Formula & Space group & Case & Functional & Remark & Result \\
\hline
BaRh2(P2O7)2 & P-1 & (01-1) facet, from the bulk band edges & ML-DFT (r2SCAN) & - & E_vac − E_VBM 6.46 eV \\
Zr6Ta2NbC2N7 & P63mc & - & ML-r2SCAN, quasi-harmonic to first order & - & mean linear thermal expansion coefficient at 300 K from r2SCAN 6.1 ppm/K \\
amorphous Hf59Si41 oxynitride with 37% N & - & - & ML-r2SCAN+rVV10 & a learned potential made the glass & ΔE_form -2.62 eV atom⁻¹ \\
Na5Li15Cu3AuS48 & P2_1 & - & ML-r2SCAN+rVV10 & - & formation energy from the elements -0.68 eV atom⁻¹ \\